Ba19Cu3Te3As10 (space group P-3) | ML-r²SCAN+rVV10 | wavelength (dip in reflectance): 544 nm
Ca2ZnRh2 (space group P4/mbm) | ML-r²SCAN | wavelength (dip in reflectance): 465 nm
BaSrNd4Mn4O14 (space group I4/mmm) | ML-r²SCAN | wavelength (dip in reflectance): 528 nm
YNiGa6 (space group P4/mmm) | ML-r²SCAN | wavelength (dip in reflectance): 630 nm
ScRh3H6 (space group R32) | ML-r²SCAN | wavelength (dip in reflectance): 523 nm
Ca4PdZn3 (space group Pmm2) | ML-r²SCAN | wavelength (dip in reflectance): 482 nm
Sc2Mo3GeB2 (space group I4cm) | ML-r²SCAN | wavelength (dip in reflectance): 484 nm
BaSrNi4Ge2 (space group P-6m2) | ML-r²SCAN | wavelength (dip in reflectance): 568 nm
Ce2GeSi2 (space group C2/m) | ML-r²SCAN | wavelength (dip in reflectance): 456 nm
Y3Mo4SN4 (space group P-3m1) | ML-r²SCAN | wavelength (dip in reflectance): 532 nm
Sr5Sb2Al3Sn (space group P-6m2) | ML-r²SCAN | wavelength (dip in reflectance): 503 nm
DyCo3Ga2 (space group P6/mmm) | ML-r²SCAN | wavelength (dip in reflectance): 472 nm
Th2CSe (space group R-3m) | ML-r²SCAN | wavelength (dip in reflectance): 573 nm
PbZr2Se6 (space group C2/m) | ML-r²SCAN+rVV10 | wavelength (dip in reflectance): 479 nm
La6BiPt5 (space group C2/m) | ML-r²SCAN | wavelength (dip in reflectance): 482 nm
Sc2RhSn3 (space group Fmmm) | ML-r²SCAN | wavelength (dip in reflectance): 458 nm
Li6La7Pt10Rh (space group R-3m) | ML-r²SCAN | wavelength (dip in reflectance): 481 nm
Zr4ZnAu3 (space group P4mm) | ML-r²SCAN | wavelength (dip in reflectance): 646 nm
Ta4NbNi2Rh5 (space group Fmmm) | ML-r²SCAN | wavelength (dip in reflectance): 543 nm
GdRuV (space group P4/nmm) | ML-r²SCAN | wavelength (dip in reflectance): 504 nm
Al12GaB2Rh (space group P4/mmm) | ML-r²SCAN | wavelength (dip in reflectance): 556 nm
Ag4Ni5Zn (space group P4/mmm) | ML-r²SCAN | wavelength (dip in reflectance): 439 nm
La10Al5Zn4RhAu2 (space group Amm2) | ML-r²SCAN | wavelength (dip in reflectance): 562 nm
Mg3ZnNiSnAu5 (space group P4/mmm) | ML-r²SCAN | wavelength (dip in reflectance): 626 nm